orthorhombic LiPdCrO4 [Imma], Li vacancy hopping, ion charge: 2, path: the easiest
functional: ML-r2SCAN+U on a learned potential's paths
migration barrier: 0.76 eV

NaSc8ZnTe6 [P4mm], Te migration by the interstitial mechanism, path: the easiest
functional: ML-r2SCAN+rVV10 on a learned potential's paths
migration barrier: 0.74 eV

cubic AgAs [P2_13], Ag_{i} diffusion, path: the easiest
functional: ML-r2SCAN on a learned potential's paths
migration barrier: 0.05 eV

hexagonal Y3NiAlSe7 [P6_3], Se vacancy hopping, ion charge: -2, path: the easiest
functional: ML-r2SCAN on a learned potential's paths
migration barrier: 1.09 eV

orthorhombic Y2Ge [Imma], Ge_{i} diffusion, path: the easiest
functional: ML-r2SCAN on a learned potential's paths
migration barrier: 1.00 eV

cubic Ag3Al [Fm-3m], Ag vacancy hopping, path: the easiest
functional: ML-r2SCAN on a learned potential's paths
migration barrier: 0.30 eV

monoclinic Al3AsS3 [Cm], As vacancy hopping, ion charge: 2, path: the easiest
functional: ML-HSE06 on a learned potential's paths
migration barrier: 1.54 eV

orthorhombic Zr6Rh5Cu [Immm], Rh vacancy hopping, path: the easiest
functional: ML-r2SCAN on a learned potential's paths
migration barrier: 1.22 eV

orthorhombic Sc3Si2Te [Immm], Sc vacancy hopping, path: the easiest
functional: ML-r2SCAN+rVV10 on a learned potential's paths
migration barrier: 1.40 eV

rhombohedral Ba11NiRu4O16 [R-3], O vacancy hopping, path: the easiest
functional: ML-r2SCAN on a learned potential's paths
migration barrier: 1.29 eV

Ca5Si2As6 [Pbam], Ca migration by the vacancy mechanism, charge: 2, path: the easiest
functional: ML-HSE06 on a learned potential's paths
migration barrier: 0.57 eV

trigonal CsScSnCl6 [P312], Cs_{i} diffusion, ion charge: 1, path: the easiest
functional: ML-r2SCAN+rVV10 on a learned potential's paths
migration barrier: 0.43 eV

tetragonal CNTS (Cu2NiSnS4) [I-42m], Cu vacancy hopping, ion charge: 1, path: the easiest
functional: ML-r2SCAN on a learned potential's paths
migration barrier: 0.92 eV

monoclinic Bi2InS4F [P2], F_{i} diffusion, ion charge: -1, path: the easiest
functional: ML-r2SCAN on a learned potential's paths
migration barrier: 0.44 eV

hexagonal Ra4Ta2O9 [P6_3/m], Ra vacancy hopping, ion charge: 2, path: the easiest
functional: ML-HSE06 on a learned potential's paths
migration barrier: 1.03 eV

cubic Ra2LaSbO6 [Fm-3m], Ra vacancy hopping, ion charge: 2, path: the easiest
functional: ML-HSE06 on a learned potential's paths
migration barrier: 2.81 eV